## TmCdAgAs2 (P3m1)
ML-HSE06 hybrid DFT results
remark: 4f levels left out
predicted band gap: 0.7 eV

## CsF₁₄O₂PW₂ (No. 205)
ML-HSE06 hybrid DFT results
predicted band gap: 6.3 eV

## N₂ZnZr (No. 156)
ML-GW (G0W0 from HSE06) results
predicted band gap: 3.6 eV

## C5H6O6U (P1)
ML-GW (G0W0 from r²SCAN) results
predicted band gap: 5.9 eV

## CdFeI2 (R3m)
ML-HSE06 hybrid DFT results
predicted band gap: 2.1 eV

## Ni₃S₃SeV (No. 160)
ML-HSE06 hybrid DFT results
predicted band gap: 0.9 eV

## PVZn (No. 163)
ML-HSE06 hybrid DFT results
predicted band gap: 0.0 eV

## CaCl₂PbSe₂ (No. 2)
an ML model of an optimally tuned hybrid with spin-orbit coupling results
predicted band gap: 1.9 eV